# Values estimated by a neural network for possibly hypothetical materials (not calculations)

* Ag2SeO4 (Fddd, No. 70), V_Ag defect, growth conditions giving the lowest defect formation energy: ML-r²SCAN with HSE06 band edges (remark: further charges may be stable) formation energy with Fermi level in mid gap 0.58 eV
* LaCO (C2/m), O vacancy, in the growth that favours it most: ML-r²SCAN with HSE06 band edges (remark: further charges may be stable) formation energy with Fermi level in mid gap -1.45 eV
* BaTiO3 (R3m), interstitial F: an ML model of the study of a defect (r²SCAN, against HSE06's band edges) (remark: further charges may be stable) defect's formation energy in mid-gap, under the growth that favours it 3.37 eV
* Cu2CdSnTe3S (Cm), Sb on Te's site, in the growth that favours it most: ML-r²SCAN+rVV10 with HSE06 band edges (remark: further charges may be stable) formation energy with Fermi level in mid gap 0.90 eV
* ordered Mg0.5Hg0.5Se (P3m1, No. 156), H_i defect, growth conditions giving the lowest defect formation energy: ML-r²SCAN+rVV10 with HSE06 band edges (remark: further charges may be stable) formation energy with Fermi level in mid gap 1.08 eV
* AuPS4 (P-1, No. 2), Hf_Au defect, growth conditions giving the lowest defect formation energy: ML-r²SCAN+rVV10 with HSE06 band edges (remark: further charges may be stable) formation energy with Fermi level in mid gap 1.67 eV
* AgNaHgSiSe4 (I-4, No. 82), P_Si defect, growth conditions giving the lowest defect formation energy: ML-r²SCAN with HSE06 band edges (remark: further charges may be stable) formation energy with Fermi level in mid gap 0.36 eV
* BaSn3O4 (P-3), Ba on Sn's site, in the growth that favours it most: ML-r²SCAN with HSE06 band edges (remark: further charges may be stable) formation energy with Fermi level in mid gap 1.24 eV
* BaScAgTe3 (C2/c, No. 15), Rb_Ba defect, growth conditions giving the lowest defect formation energy: ML-r²SCAN+rVV10 with HSE06 band edges (remark: further charges may be stable) formation energy with Fermi level in mid gap -0.25 eV
* ordered LiTa0.5Nb0.5O2 (Amm2, No. 38), H_i defect: an ML model of the study of a defect (r²SCAN+rVV10, against HSE06's band edges) (remark: further charges may be stable) defect's formation energy in mid-gap, under the growth that favours it 2.76 eV
* BaZrS3 (Cmcm, No. 63), Ba_i defect, growth conditions giving the lowest defect formation energy: ML-r²SCAN with HSE06 band edges (remark: further charges may be stable) formation energy with Fermi level in mid gap 2.38 eV
* MgP2 (Pna21, No. 33), C_P defect: an ML model of the study of a defect (r²SCAN, against HSE06's band edges) (remark: further charges may be stable) defect's formation energy in mid-gap, under the growth that favours it 2.32 eV
* ordered MgSiAs1.5P0.5 (C2, No. 5), Al_Si defect: an ML model of the study of a defect (r²SCAN, against HSE06's band edges) (remark: further charges may be stable) defect's formation energy in mid-gap, under the growth that favours it 0.49 eV
* Lu2MoO6 (C2/m), Lu vacancy, in the growth that favours it most: ML-r²SCAN with HSE06 band edges (remark: further charges may be stable) formation energy with Fermi level in mid gap 4.13 eV
* ordered ZnSe0.5S0.5 (R3m, No. 160), F_Se defect, growth conditions giving the lowest defect formation energy: ML-r²SCAN with HSE06 band edges (remark: further charges may be stable) formation energy with Fermi level in mid gap 0.98 eV
* HfO2 (Pbca), interstitial Li, in the growth that favours it most: ML-r²SCAN with HSE06 band edges (remark: further charges may be stable) formation energy with Fermi level in mid gap -0.09 eV